Surrogate-model predictions for known or invented materials:

We ran an ML model of a dielectric-dependent hybrid with spin–orbit coupling on SrSnO3/KTaO3 on CaHfO3(001) (remark: this method failed a lab check) and found that its VBO (SrSnO3 relative to KTaO3) is -0.5 eV.
We ran an ML model of a dielectric-dependent hybrid with spin–orbit coupling on PbTiO3/CaTiO3 on KTaO3(001) (remark: this method failed a lab check) and found that its VBO (PbTiO3 relative to CaTiO3) is 1.1 eV.